Estimated by a model fitted to DFT

{"formula": "sapphire (Al2O3)", "case": "nearest-neighbour configuration of one Li atom in place of a host Al atom and the In_Al substitutional defect", "xc": "estimated HSE06", "binding energy (positive if they attract) (between neutral defects) [eV]": 0.31}
{"formula": "bixbyite In2O3", "sg": "Ia-3", "case": "B on In's site next to Ge on In's site", "xc": "estimated HSE06", "binding energy for B_In(0) + Ge_In(+1) → B_In–Ge_In(+1) [eV]": 0.17}
{"formula": "zinc-blende InP", "sg": "F-43m", "case": "Ge in place of one In atom paired with a vacant In site", "xc": "estimated HSE06", "neutral-state association energy [eV]": 1.23}
{"formula": "quartz-type GeO2", "case": "I in place of one O atom paired with Sr at a Ge site", "xc": "surrogate HSE06", "binding energy (positive if they attract) (I_O(+1) + Sr_Ge(0) → I_O–Sr_Ge(+1)) [eV]": 2.83}
{"formula": "ZnSe", "case": "F_Se with a neighbouring V_Se, q = -1, zinc-blende", "xc": "estimated r2SCAN", "migration barrier [eV]": 2.21}
{"formula": "β-Si3N4", "sg": "P63/m", "case": "Sn_Si-H_i complex", "xc": "ML-estimated HSE06", "remark": "shallow levels aren't counted", "transition level above valence band (-1/-3) [eV]": 5.14}
{"formula": "HfSiO4", "sg": "I41/amd", "case": "complex of substitutional As on the Si sublattice and Nb substituting for Hf", "xc": "estimated HSE06", "pair binding energy at total charge -2 [eV]": 0.2}
{"formula": "quartz (SiO2)", "sg": "P3221", "case": "1NN complex of the Na_i defect with one Na atom in an interstitial position", "xc": "estimated HSE06", "binding energy with pair and constituents neutral [eV]": 3.46}
{"formula": "cubic BAs", "sg": "F-43m", "case": "Si-on-B substitution directly beside Hf at a site normally held by B", "xc": "estimated HSE06", "remark": "shallow levels aren't counted", "transition level for +2/+1 relative to the VBM [eV]": 1.69}
{"formula": "rutile SnO2", "sg": "P42/mnm", "case": "Ca substituting for Sn next to a Li interstitial", "xc": "surrogate HSE06", "fixed-charge binding energy for Ca_Sn(-2) + Li_i(+1) → Ca_Sn–Li_i(-1) [eV]": 1.24}
{"formula": "zinc-blende SiGe", "case": "interstitial K next to interstitial O, an ordered alloy", "xc": "ML-estimated HSE06", "stabilization energy of the pair in K_i(+1) + O_i(0) → K_i–O_i(+1) [eV]": 0.35}
{"formula": "HfZrO4", "sg": "Pc", "case": "N substituting for O paired with a missing Hf atom, an ordered alloy", "xc": "surrogate HSE06", "E_B (neutral) [eV]": 4.79}